Machine-learning estimates, not calculations

[estimated HSE06] monoclinic HfO2, N at an interstitial site in the first coordination shell of Re on the Hf sublattice: fixed-charge binding energy (q = +4) = -0.45 eV
[ML-estimated HSE06] wurtzite GaN, nearest-neighbour pair of the Na-on-Ga substitution and Li at a site normally held by Ga: fixed-charge binding energy (q = -1) = 1.32 eV
[ML-estimated HSE06] HfZrO4 (Pc), one C atom in place of a host Hf atom adjacent to W on the Zr sublattice, an ordered alloy: binding energy (positive if they attract) (C_Hf(0) + W_Zr(0) → C_Hf–W_Zr(0)) = 0.63 eV
[surrogate HSE06] diamond, Na on C's site next to Ti on C's site: binding energy when E_F lies at the valence band's top = 4.77 eV
[surrogate HSE06] diamond-cubic Ge (Fd-3m), interstitial C paired with one C atom in place of a host Ge atom at nearest-neighbour distance: charge-conserving binding energy for C_Ge(0) + C_i(0) → C_Ge–C_i(0) = 1.49 eV
[ML-HSE06] wurtzite ZnO, Hf_Zn-In_Zn complex: E_B (neutral) = -0.87 eV
[ML-predicted HSE06] θ-Al2O3, C_Al substitution next to La on the Al site: energy lowering upon pairing, C_Al(0) + La_Al(0) → C_Al–La_Al(0) = 0.82 eV
[surrogate HSE06] bulk hexagonal BN, substitutional aluminum on the boron sublattice next to a strontium atom occupying a boron site: defect-pair binding energy for Al_B(0) + Sr_B(0) → Al_B–Sr_B(0) = 0.89 eV
[ML-estimated HSE06] wurtzite AlN (P63mc), one Se atom in place of a host N atom immediately neighbouring an extra H atom between lattice sites: fixed-charge binding energy (q = 0) = 0.91 eV
[surrogate HSE06] rutile SnO2 (P42/mnm), Li on the Sn sublattice as a nearest neighbour of F at a site normally held by O: energy released by the reaction F_O(+1) + Li_Sn(+1) → F_O–Li_Sn(+2) = 0.65 eV
[ML-predicted HSE06] litharge-type SnO, vacancy on the O sublattice with the Si_Sn substitutional defect as its nearest neighbour: binding energy (attraction positive) for Si_Sn(0) + v_O(+2) → Si_Sn–v_O(+2) = 0.28 eV
[ML-estimated HSE06] β-Ga2O3, Mo substituting for Ga adjacent to the Mo_Ga substitutional defect: pair binding energy (Mo_Ga(0) + Mo_Ga(0) → Mo_Ga–Mo_Ga(0)) = 0.19 eV
[surrogate HSE06] 4H-SiC, Mo occupying one C site with the Ag_Si substitutional defect as its nearest neighbour: binding energy (positive if they attract) (Ag_Si(-2) + Mo_C(+1) → Ag_Si–Mo_C(-1)) = 3.15 eV
[ML-HSE06] m-ZrO2, complex of C occupying one Zr site and Si on the Zr sublattice at nearest-neighbour separation: binding energy evaluated at mid-gap = 1.09 eV
[surrogate HSE06] silicon, Cl_i-O_i complex: binding energy of the pair in charge state +1 = 0.72 eV
[ML-HSE06] orthorhombic Si2N2O, nearest-neighbour configuration of Re on the Si sublattice and a single C interstitial: binding energy with pair and constituents neutral = 1.67 eV